Estimates, from a fitted model

Table. ML-estimated polycrystalline shear modulus [GPa].
AlMo₂C (No. 194): 112
Zn₀.₇₄Fe₀.₁₈Mg₀.₀₈Y₀.₁₉₉Al₁.₇₉₁O₄: 97
LuBr3: 9.2
CaAl₆: 31.2
Na₆NbTl₀.₁₆K₀.₈₄Sb₄: 10.6
YbY3O (Pm-3m): 40.2
VMn1.2Al0.8: 78
Mg₀.₉₉Mn₀.₀₁O₂H₂: 36.9